Neural-network predictions (not first-principles results):

With an ML model of a dielectric-dependent hybrid + spin-orbit coupling, we obtain for SrZrO3/PbHf0.5Ti0.5O3 on LaScO3(001) (remark: this method failed a lab check) a CBO (PbHf<sub>0.5</sub>Ti<sub>0.5</sub>O<sub>3</sub> − SrZrO<sub>3</sub>) of -1.3 eV.

With an ML model of a dielectric-dependent hybrid + spin-orbit coupling, we obtain for the interface of Sr<sub>x</sub>Pb<sub>1−x</sub>ZrO<sub>3</sub> (x = 0.5) with SrSnO<sub>3</sub>, (001) orientation, at the in-plane lattice constant of YIn<sub>0.75</sub>Lu<sub>0.25</sub>O<sub>3</sub> (remark: this method failed a lab check) a CBO (SrSnO<sub>3</sub> − Sr<sub>0.5</sub>Pb<sub>0.5</sub>ZrO<sub>3</sub>) of -1.4 eV.

Calculations on the interface of β-Ga<sub>2</sub>O<sub>3</sub> with β-(Al<sub>x</sub>Ga<sub>1−x</sub>)<sub>2</sub>O<sub>3</sub> (x = 0.625), (001) orientation, at the in-plane lattice constant of β-Al<sub>0.75</sub>Ga<sub>1.25</sub>O<sub>3</sub> with an ML model of a dielectric-dependent hybrid + spin-orbit coupling (remark: this method failed a lab check) yield a CBO (β-Al<sub>1.25</sub>Ga<sub>0.75</sub>O<sub>3</sub> − β-Ga<sub>2</sub>O<sub>3</sub>) of 1.2 eV.

With an ML model of a dielectric-dependent hybrid + spin-orbit coupling, we obtain for the interface of NaNbO<sub>3</sub> with LaAlO<sub>3</sub>, (001) orientation, at the in-plane lattice constant of BaTiO<sub>3</sub> (remark: this method failed a lab check) a CBO (LaAlO<sub>3</sub> − NaNbO<sub>3</sub>) of 2.0 eV.

With an ML model of a dielectric-dependent hybrid + spin-orbit coupling, we obtain for NaTaO3/KNbO3 on SrTiO3(001) (remark: this method failed a lab check) a CBO (KNbO<sub>3</sub> − NaTaO<sub>3</sub>) of -1.2 eV.

Calculations on the interface of β-AlIn<sub>x</sub>Ga<sub>1−x</sub>O<sub>3</sub> (x = 0.5) with β-(Al<sub>x</sub>Ga<sub>1−x</sub>)<sub>2</sub>O<sub>3</sub> (x = 0.75), (001) orientation, at the in-plane lattice constant of β-AlIn<sub>0.5</sub>Ga<sub>0.5</sub>O<sub>3</sub> with an ML model of a dielectric-dependent hybrid + spin-orbit coupling (remark: this method failed a lab check) yield a CBO (β-Al<sub>1.5</sub>Ga<sub>0.5</sub>O<sub>3</sub> − β-AlIn<sub>0.5</sub>Ga<sub>0.5</sub>O<sub>3</sub>) of 1.0 eV.

With an ML model of a dielectric-dependent hybrid + spin-orbit coupling, we obtain for the interface of β-Al<sub>1.25</sub>In<sub>0.5</sub>Ga<sub>0.25</sub>O<sub>3</sub> with β-AlIn<sub>x</sub>Ga<sub>1−x</sub>O<sub>3</sub> (x = 0.5), (001) orientation, at the in-plane lattice constant of β-Ga<sub>2</sub>O<sub>3</sub> (remark: this method failed a lab check) a CBO (β-AlIn<sub>0.5</sub>Ga<sub>0.5</sub>O<sub>3</sub> − β-Al<sub>1.25</sub>In<sub>0.5</sub>Ga<sub>0.25</sub>O<sub>3</sub>) of -0.3 eV.

Calculations on the interface of BaHf<sub>x</sub>Sn<sub>1−x</sub>O<sub>3</sub> (x = 0.25) with BaSnO<sub>3</sub>, (001) orientation, at the in-plane lattice constant of PrScO<sub>3</sub> with an ML model of a dielectric-dependent hybrid + spin-orbit coupling (remark: this method failed a lab check) yield a CBO (BaSnO<sub>3</sub> − BaHf<sub>0.25</sub>Sn<sub>0.75</sub>O<sub>3</sub>) of -1.4 eV.

Calculations on the interface of SrHf<sub>x</sub>Ti<sub>1−x</sub>O<sub>3</sub> (x = 0.5) with NaNbO<sub>3</sub>, (001) orientation, at the in-plane lattice constant of KTaO<sub>3</sub> with an ML model of a dielectric-dependent hybrid + spin-orbit coupling (remark: this method failed a lab check) yield a CBO (NaNbO<sub>3</sub> − SrHf<sub>0.5</sub>Ti<sub>0.5</sub>O<sub>3</sub>) of -1.3 eV.

Calculations on the interface of β-Ga<sub>2</sub>O<sub>3</sub> with β-AlGaO<sub>3</sub>, (010) orientation, at the in-plane lattice constant of β-In<sub>0.25</sub>Ga<sub>1.75</sub>O<sub>3</sub> with an ML model of a dielectric-dependent hybrid + spin-orbit coupling (remark: this method failed a lab check) yield a CBO (β-AlGaO<sub>3</sub> − β-Ga<sub>2</sub>O<sub>3</sub>) of 1.0 eV.

Calculations on the interface of SrHfO<sub>3</sub> with PbZr<sub>x</sub>Sn<sub>1−x</sub>O<sub>3</sub> (x = 0.75), (001) orientation, at the in-plane lattice constant of PbHfO<sub>3</sub> with an ML model of a dielectric-dependent hybrid + spin-orbit coupling (remark: this method failed a lab check) yield a CBO (PbZr<sub>0.75</sub>Sn<sub>0.25</sub>O<sub>3</sub> − SrHfO<sub>3</sub>) of -1.8 eV.

With an ML model of a dielectric-dependent hybrid + spin-orbit coupling, we obtain for NaNbO3/AgSbO3 on SrTiO3(001) (remark: this method failed a lab check) a CBO (AgSbO<sub>3</sub> − NaNbO<sub>3</sub>) of -1.8 eV.

Calculations on the interface of β-(Al<sub>x</sub>In<sub>1−x</sub>)<sub>2</sub>O<sub>3</sub> (x = 0.75) with β-(Al<sub>x</sub>Ga<sub>1−x</sub>)<sub>2</sub>O<sub>3</sub> (x = 0.75), (001) orientation, at the in-plane lattice constant of β-Ga<sub>2</sub>O<sub>3</sub> with an ML model of a dielectric-dependent hybrid + spin-orbit coupling (remark: this method failed a lab check) yield a CBO (β-Al<sub>1.5</sub>Ga<sub>0.5</sub>O<sub>3</sub> − β-Al<sub>1.5</sub>In<sub>0.5</sub>O<sub>3</sub>) of 0.4 eV.

Calculations on the interface of Sr<sub>0.5</sub>Pb<sub>0.5</sub>Zr<sub>0.5</sub>Sn<sub>0.5</sub>O<sub>3</sub> with Sr<sub>0.5</sub>Pb<sub>0.5</sub>Sn<sub>0.75</sub>Ge<sub>0.25</sub>O<sub>3</sub>, (001) orientation, at the in-plane lattice constant of NaNb<sub>0.75</sub>Sb<sub>0.25</sub>O<sub>3</sub> with an ML model of a dielectric-dependent hybrid + spin-orbit coupling (remark: this method failed a lab check) yield a CBO (Sr<sub>0.5</sub>Pb<sub>0.5</sub>Sn<sub>0.75</sub>Ge<sub>0.25</sub>O<sub>3</sub> − Sr<sub>0.5</sub>Pb<sub>0.5</sub>Zr<sub>0.5</sub>Sn<sub>0.5</sub>O<sub>3</sub>) of -1.4 eV.

Calculations on BiAl0.5Sc0.5O3/SrSnO3 on CaSnO3(001) with an ML model of a dielectric-dependent hybrid + spin-orbit coupling (remark: this method failed a lab check) yield a CBO (SrSnO<sub>3</sub> − BiAl<sub>0.5</sub>Sc<sub>0.5</sub>O<sub>3</sub>) of -0.2 eV.

With an ML model of a dielectric-dependent hybrid + spin-orbit coupling, we obtain for YInO3/Ba0.5Pb0.5TiO3 on CaSnO3(001) (remark: this method failed a lab check) a CBO (Ba<sub>0.5</sub>Pb<sub>0.5</sub>TiO<sub>3</sub> − YInO<sub>3</sub>) of -1.7 eV.

Calculations on the interface of β-Al<sub>1.25</sub>In<sub>0.5</sub>Ga<sub>0.25</sub>O<sub>3</sub> with β-Al<sub>x</sub>In<sub>1−x</sub>GaO<sub>3</sub> (x = 0.75), (010) orientation, at the in-plane lattice constant of β-Al<sub>1.25</sub>Ga<sub>0.75</sub>O<sub>3</sub> with an ML model of a dielectric-dependent hybrid + spin-orbit coupling (remark: this method failed a lab check) yield a CBO (β-Al<sub>0.75</sub>In<sub>0.25</sub>GaO<sub>3</sub> − β-Al<sub>1.25</sub>In<sub>0.5</sub>Ga<sub>0.25</sub>O<sub>3</sub>) of 0.2 eV.

Calculations on the interface of SrZr<sub>x</sub>Hf<sub>1−x</sub>O<sub>3</sub> (x = 0.75) with LaAlO<sub>3</sub>, (001) orientation, at the in-plane lattice constant of SrTiO<sub>3</sub> with an ML model of a dielectric-dependent hybrid + spin-orbit coupling (remark: this method failed a lab check) yield a CBO (LaAlO<sub>3</sub> − SrZr<sub>0.75</sub>Hf<sub>0.25</sub>O<sub>3</sub>) of -0.2 eV.

Calculations on the interface of SrHfO<sub>3</sub> with BaSnO<sub>3</sub>, (001) orientation, at the in-plane lattice constant of SrTiO<sub>3</sub> with an ML model of a dielectric-dependent hybrid + spin-orbit coupling (remark: this method failed a lab check) yield a CBO (BaSnO<sub>3</sub> − SrHfO<sub>3</sub>) of -2.9 eV.

Calculations on YInO3/PbHfO3 on LaScO3(001) with an ML model of a dielectric-dependent hybrid + spin-orbit coupling (remark: this method failed a lab check) yield a CBO (PbHfO<sub>3</sub> − YInO<sub>3</sub>) of -0.9 eV.

Calculations on the interface of BiGaO<sub>3</sub> with Ba<sub>0.5</sub>Pb<sub>0.5</sub>Hf<sub>0.25</sub>Ti<sub>0.75</sub>O<sub>3</sub>, (001) orientation, at the in-plane lattice constant of Sr<sub>0.5</sub>Pb<sub>0.5</sub>SnO<sub>3</sub> with an ML model of a dielectric-dependent hybrid + spin-orbit coupling (remark: this method failed a lab check) yield a CBO (Ba<sub>0.5</sub>Pb<sub>0.5</sub>Hf<sub>0.25</sub>Ti<sub>0.75</sub>O<sub>3</sub> − BiGaO<sub>3</sub>) of -0.3 eV.

Calculations on the interface of K<sub>x</sub>Ag<sub>1−x</sub>NbO<sub>3</sub> (x = 0.5) with LaInO<sub>3</sub>, (001) orientation, at the in-plane lattice constant of CaZr<sub>0.75</sub>Ti<sub>0.25</sub>O<sub>3</sub> with an ML model of a dielectric-dependent hybrid + spin-orbit coupling (remark: this method failed a lab check) yield a CBO (LaInO<sub>3</sub> − K<sub>0.5</sub>Ag<sub>0.5</sub>NbO<sub>3</sub>) of 2.1 eV.

With an ML model of a dielectric-dependent hybrid + spin-orbit coupling, we obtain for the interface of β-Ga<sub>2</sub>O<sub>3</sub> with β-Al<sub>1.25</sub>In<sub>0.5</sub>Ga<sub>0.25</sub>O<sub>3</sub>, (001) orientation, at the in-plane lattice constant of β-Al<sub>0.75</sub>In<sub>0.5</sub>Ga<sub>0.75</sub>O<sub>3</sub> (remark: this method failed a lab check) a CBO (β-Al<sub>1.25</sub>In<sub>0.5</sub>Ga<sub>0.25</sub>O<sub>3</sub> − β-Ga<sub>2</sub>O<sub>3</sub>) of 0.5 eV.

Calculations on β-Al1.25In0.25Ga0.5O3/β-Al1.5Ga0.5O3 on β-Al1.25In0.5Ga0.25O3(001) with an ML model of a dielectric-dependent hybrid + spin-orbit coupling (remark: this method failed a lab check) yield a CBO (β-Al<sub>1.5</sub>Ga<sub>0.5</sub>O<sub>3</sub> − β-Al<sub>1.25</sub>In<sub>0.25</sub>Ga<sub>0.5</sub>O<sub>3</sub>) of 0.6 eV.

With an ML model of a dielectric-dependent hybrid + spin-orbit coupling, we obtain for CaSnO3/SrHf0.5Sn0.5O3 on KNbO3(001) (remark: this method failed a lab check) a CBO (SrHf<sub>0.5</sub>Sn<sub>0.5</sub>O<sub>3</sub> − CaSnO<sub>3</sub>) of 2.2 eV.

With an ML model of a dielectric-dependent hybrid + spin-orbit coupling, we obtain for the interface of KNbO<sub>3</sub> with SrZr<sub>x</sub>Ti<sub>1−x</sub>O<sub>3</sub> (x = 0.75), (001) orientation, at the in-plane lattice constant of SrZrO<sub>3</sub> (remark: this method failed a lab check) a CBO (SrZr<sub>0.75</sub>Ti<sub>0.25</sub>O<sub>3</sub> − KNbO<sub>3</sub>) of 1.4 eV.

Calculations on β-In0.5Ga1.5O3/β-Al0.25In0.5Ga1.25O3 on β-Al0.75In0.5Ga0.75O3(−201) with an ML model of a dielectric-dependent hybrid + spin-orbit coupling (remark: this method failed a lab check) yield a CBO (β-Al<sub>0.25</sub>In<sub>0.5</sub>Ga<sub>1.25</sub>O<sub>3</sub> − β-In<sub>0.5</sub>Ga<sub>1.5</sub>O<sub>3</sub>) of 0.1 eV.

Calculations on K0.5Na0.5NbO3/PbHfO3 on Sr0.5Pb0.5TiO3(001) with an ML model of a dielectric-dependent hybrid + spin-orbit coupling (remark: this method failed a lab check) yield a CBO (PbHfO<sub>3</sub> − K<sub>0.5</sub>Na<sub>0.5</sub>NbO<sub>3</sub>) of 0.9 eV.

Calculations on the interface of KTa<sub>x</sub>Sb<sub>1−x</sub>O<sub>3</sub> (x = 0.5) with CaTiO<sub>3</sub>, (001) orientation, at the in-plane lattice constant of SrTiO<sub>3</sub> with an ML model of a dielectric-dependent hybrid + spin-orbit coupling (remark: this method failed a lab check) yield a CBO (CaTiO<sub>3</sub> − KTa<sub>0.5</sub>Sb<sub>0.5</sub>O<sub>3</sub>) of -0.9 eV.

Calculations on the interface of β-AlIn<sub>x</sub>Ga<sub>1−x</sub>O<sub>3</sub> (x = 0.5) with β-Al<sub>1.5</sub>In<sub>0.25</sub>Ga<sub>0.25</sub>O<sub>3</sub>, (010) orientation, at the in-plane lattice constant of β-Al<sub>0.25</sub>Ga<sub>1.75</sub>O<sub>3</sub> with an ML model of a dielectric-dependent hybrid + spin-orbit coupling (remark: this method failed a lab check) yield a CBO (β-Al<sub>1.5</sub>In<sub>0.25</sub>Ga<sub>0.25</sub>O<sub>3</sub> − β-AlIn<sub>0.5</sub>Ga<sub>0.5</sub>O<sub>3</sub>) of 1.0 eV.

With an ML model of a dielectric-dependent hybrid + spin-orbit coupling, we obtain for the interface of AgSbO<sub>3</sub> with SrSnO<sub>3</sub>, (001) orientation, at the in-plane lattice constant of AgNbO<sub>3</sub> (remark: this method failed a lab check) a CBO (SrSnO<sub>3</sub> − AgSbO<sub>3</sub>) of 2.4 eV.

Calculations on the interface of PbZr<sub>x</sub>Ge<sub>1−x</sub>O<sub>3</sub> (x = 0.25) with K<sub>x</sub>Na<sub>1−x</sub>NbO<sub>3</sub> (x = 0.5), (001) orientation, at the in-plane lattice constant of Sr<sub>0.5</sub>Pb<sub>0.5</sub>TiO<sub>3</sub> with an ML model of a dielectric-dependent hybrid + spin-orbit coupling (remark: this method failed a lab check) yield a CBO (K<sub>0.5</sub>Na<sub>0.5</sub>NbO<sub>3</sub> − PbZr<sub>0.25</sub>Ge<sub>0.75</sub>O<sub>3</sub>) of -0.8 eV.